At the ML-r2SCAN+rVV10 level, PtS2F in C2/m shows an estimated bandgap volume deformation potential α_V of 2.46 eV.

At the ML-r2SCAN+U level, VS₂O₇ in No. 15 shows an estimated bandgap volume deformation potential α_V of 1.09 eV.